Compound & Theory & Remark & Electron injection barrier [eV] \\
\hline
VPd$_{2}$/H-terminated diamond(001) Schottky contact & ML-r2SCAN with HSE06 band edges & this method failed a lab check & 4.8 \\